Surrogate-model predictions

estimated HSE06 gives Lu on Si's site next to Sc on C's site in 4H-SiC in P63mc (remark: shallow levels aren't counted) a transition level above valence band (+1/0) of 1.12 eV.
estimated r2SCAN predicts that oxygen diffusing interstitially in wurtzite GaN in P6_3mc, No. 186 (charge state -2) has a migration barrier of 1.68 eV.
surrogate HSE06 predicts that a nitrogen interstitial defect next to lutetium on the hafnium site in baddeleyite-type HfO2 has a binding energy (positive if they attract) (Lu_Hf(-1) + N_i(-3) → Lu_Hf–N_i(-4)) of -0.39 eV.
ML-predicted HSE06 gives a sodium interstitial defect next to a fluorine interstitial defect in diamond cubic Si (remark: shallow levels aren't counted) a transition level above valence band (+2/0) of 0.32 eV.